Properties predicted by machine learning for known or invented materials.

Zn3Mo2O9(001) [P2_1/m]/TeO3(11-20) [R-3c] junction; ML-r2SCAN+rVV10 (remark: this method failed a lab check); interface separation energy 1.44 J m-2
film of Ba0.2Mg0.8O on ML MoS2; ML-r2SCAN with hybrid band edges (remark: a learned potential made the glass; this method failed a lab check); CBO (Mg0.8Ba0.2O1 relative to MoS2) 3.34 eV
Fe52P19Cr18Zr11 metallic glass; ML-DFT (r2SCAN) (remark: a learned potential made the glass); mass density 6.75 g/cm³
P4/mmm CuAu(110) on F-43m GaAs(111)A, fit 3; ML-r2SCAN+rVV10 (remark: this method failed a lab check); interface separation energy 1.69 J m-2